Learned estimates of DFT results for real and hypothetical materials (not calculations):

BaMo3O10 in P2_1/c, substitutional chlorine impurity at the oxygen site (Cl_O), in the growth environment that most promotes this defect by ML-r2SCAN with HSE06 band edges (remark: further charges may be stable) -> E_form (E_F at midgap) 0.56 eV
AlVO4 in P-1, substitutional silicon impurity at the vanadium site (Si_V) by ML-HSE06 (remark: further charges may be stable) -> (0/−1) charge transition level above the VBM 1.24 eV
cubic ScN (100) deposited on orthorhombic antiperovskite Ba3GeO (010) by ML-r2SCAN+rVV10 with HSE06 band edges -> VBO (ScN − Ba3GeO) -0.87 eV
Si0.5Sr0.39Sc0.11O1.555 glass by an ML model of a learned potential -> density 3.43 g/cm^3
ZrC (100)–1L-GeS interface by ML-r2SCAN+rVV10 with HSE06 band edges (remark: this method failed a lab check) -> Schottky barrier to the conduction band 1.21 eV
Y7Si2Te2 in Imm2, neutral missing silicon atom (v_Si), under silicon-rich conditions by ML-r2SCAN -> ΔE_f 2.92 eV
LaSbTe2Se in R3m by ML-r2SCAN+rVV10 -> ΔH_f -1.05 eV/atom
SiGeS2O2 in P1 by ML-r2SCAN+rVV10 -> ΔH_f -1.49 eV/atom
KLiPbCl6 in P312 by ML-HSE06 -> estimated VBM–CBM gap 2.95 eV
BaCa2Rh3O8 in R3m by ML-HSE06 -> estimated VBM–CBM gap 0.15 eV
Al0.44Zr0.41La0.15O1.705 glass by ML-r2SCAN+rVV10 (remark: a learned potential made the glass) -> ΔE_f -3.51 eV/atom
Sr2CaAg12As6 in P-42m, Ag and As on each other's sites, charge: 0 by ML-r2SCAN -> antisite pair formation energy (nearby sites) 1.08 eV
Rh (111)/SrHfO3 (001) (orthorhombic perovskite structure) interface by ML-r2SCAN+rVV10 with HSE06 band edges -> Schottky barrier to the conduction band 2.48 eV
SrLaGa3 in Cmcm by ML-r2SCAN+rVV10 -> compression modulus 53 GPa
NaCaBeRhF8 in Cm by ML-r2SCAN -> m_h* 20.1 m0
CaZrO3 in Cmcm by ML-HSE06 with spin-orbit coupling where it matters, over all directions -> effective mass of electrons 0.70 m0
W5Si3 in I4/mcm, neutral Si vacancy, Si-rich by ML-r2SCAN -> ΔE_f 1.02 eV
BaCrO4 in F-43m, (100) slab by ML-r2SCAN -> ionisation energy 7.01 eV
Os (0001)–1L-PtTe2 interface by ML-r2SCAN+rVV10 with HSE06 band edges (remark: this method failed a lab check) -> Schottky barrier to the conduction band 1.02 eV
hexagonal Zn (0001) on a monoclinic HfSe3 (001) substrate by ML-r2SCAN+rVV10 with HSE06 band edges (remark: this method failed a lab check) -> Schottky barrier to the conduction band 0.24 eV
K deposited on 3C-SiC (001) by ML-r2SCAN -> interfacial energy 1.87 J/m2
Ti4La3Au9 in P-6m2, neutral missing lanthanum atom (v_La), under lanthanum-rich conditions by ML-r2SCAN -> ΔE_f 3.07 eV
Pd (001)/KCl (001) (rock salt structure) interface by ML-r2SCAN+rVV10 with HSE06 band edges -> Schottky barrier to the conduction band 2.82 eV
RbCeHgTe3 in Cmcm, (001) slab by ML-r2SCAN -> specific surface energy 0.26 J/m2
Fm-3m TiC(100) on F-43m InSb(110) by ML-r2SCAN+rVV10 (remark: this method failed a lab check) -> interfacial work of separation 0.75 J/m2
Mg3CdPo4 in P-43m by ML-r2SCAN+rVV10 -> effective mass of electrons 0.102 m0
C2H14F4O5SZr in P-1 by ML-r2SCAN+rVV10 -> effective mass of electrons 27.4 m0
RhBi2 in Pa-3, (201) slab by ML-r2SCAN+rVV10 -> specific surface energy 0.87 J/m2
hexagonal NaO (10-10) grown on tetragonal ZnSnP2 (100) by ML-r2SCAN+rVV10 (remark: this method failed a lab check) -> interfacial work of separation 1.10 J/m2
VBrCl2 in P-1 by ML-r2SCAN+U+rVV10 -> m_h* 6.2 m0
Mg2Zn2Si3As6S in P1 by ML-r2SCANh -> ε_∞ 8.3
Mg3Sn4Ge2 in P-62m by ML-r2SCAN -> unscreened plasma frequency 5.49 eV